Predictions of a model fitted to DFT for known or invented materials:

Crystal	Theory	Remark	ΔE_form [eV/atom]
amorphous Al0.51Si0.44Ta0.05O1.77	ML-r2SCAN+rVV10	a learned potential made the glass	-3.06
amorphous Ti0.55Hf0.23Zr0.22O2	ML-r2SCAN+rVV10	a learned potential made the glass	-3.49
amorphous Ge48Se41Ta11	ML-r2SCAN+rVV10	a learned potential made the glass	-0.20
amorphous Si0.53Y0.29P0.18OxNy (N/(N+O) = 0.23)	ML-r2SCAN+rVV10	a learned potential made the glass	-2.70
amorphous Ge24Sn15Te61	ML-r2SCAN+rVV10	a learned potential made the glass	-0.01
amorphous Zr66Al17Si14Hf3 oxynitride with 36% N	ML-r2SCAN+rVV10	a learned potential made the glass	-2.74
amorphous Al0.55Zr0.18Mg0.14Si0.13OxNy (N/(N+O) = 0.34)	ML-r2SCAN+rVV10	a learned potential made the glass	-2.54
amorphous Ge24Ga11Se65	ML-r2SCAN+rVV10	a learned potential made the glass	-0.30